Surrogate-model predictions

When monoclinic Br4H2N6O2 in P21/c is calculated with ML-r²SCAN+rVV10 shifted to the HSE06 gap, the optical absorption edge at 10 μm⁻¹ (direct transitions only) is 3.49 eV.
When monoclinic H10Ni2P3 in P21/m is calculated with ML-r²SCAN+U shifted to the HSE06 gap, the optical absorption edge at 10 μm⁻¹ (direct transitions only) is 2.24 eV.